# Output of a DFT surrogate (not simulated directly)

formula; symmetry; theory; remark; result
monolayer GaTe/Ni(111); -; ML-r²SCAN+rVV10 with HSE06 band edges; this method failed a lab check; n-type barrier height 0.70 eV
BaAl6O12H4; Fmm2; ML-r2SCAN; -; effective mass (holes) 7.6 m_e